Approximate values from a learned model for real and hypothetical materials (not calculations):

ML-r2SCAN+rVV10 run on Cs8Sr3SiO2 (#38) finished: enthalpy of formation = -0.71 eV per atom
ML-r2SCAN+rVV10 run on CsKBaTlCuSb2 (Pmn21) finished: effective mass of a hole (m*h) = 0.54 m0
ML-DFT-r2SCAN run on Ti4MnCo5 (#123) finished: free-carrier plasma frequency = 3.49 eV
ML-r2SCAN+rVV10 run on K2Au3Te3 (#12), (203) slab finished: electron work function = 4.33 eV
ML-DFT-r2SCAN run on AcSiSe3 (#14), neutral V_Si defect, under silicon-rich conditions finished: ΔEf = 2.71 eV
ML-DFT-HSE06 run on Fe7Mn2O10 (#5) finished: predicted E_gap = 1.64 eV
ML-DFT-r2SCAN run on Mg4Ag3Ga2 (#12), neutral V_Ag defect, under silver-rich conditions finished: ΔEf = 0.48 eV
ML-r2SCAN with HSE06's shift run on a-In23N42Se35 (remark: a learned potential made the glass; this method failed a lab check) finished: predicted optical band gap Eg from the Tauc plot = 1.85 eV
ML-r2SCAN+rVV10 run on amorphous Al61N39 oxide (remark: a learned potential made the glass) finished: density (d) = 3.30 g/cm3
ML-r2SCAN+rVV10 with HSE06 band edges run on trigonal Cs2PtC2 (10-10) with a trigonal PtS2 (0001) overlayer finished: VBM of PtS2 relative to Cs2PtC2 = -0.82 eV
ML-DFT-r2SCAN run on Mg2HgTe3 (#36) finished: ion-clamped dielectric constant (r²SCAN) = 6.39
ML-r2SCAN+rVV10 run on a-Ga12Te59S29 (remark: a learned potential made the glass) finished: per-atom formation energy = -0.11 eV per atom
ML-r2SCAN+rVV10 with HSE06 band edges run on fergusonite GdNbO4 (010) with a tetragonal ZrO2 (001) overlayer (remark: 4f levels left out) finished: VBM of ZrO2 relative to GdNbO4 = -0.04 eV
ML-DFT-HSE06 run on AlAsS4 (#152), S_i defect (remark: further charges may be stable) finished: donor level (+1/0) above Ev = 0.54 eV
ML-DFT-r2SCAN run on HfTiCoIr (F-43m) finished: predicted E_gap = 0.00 eV
ML-HSE06+SOC run on In0.25Al0.75As/In0.4375Ga0.5625P on Ge(001) (remark: this method failed a lab check) finished: VBM of In0.25Al0.75As relative to In0.4375Ga0.5625P = 0.14 eV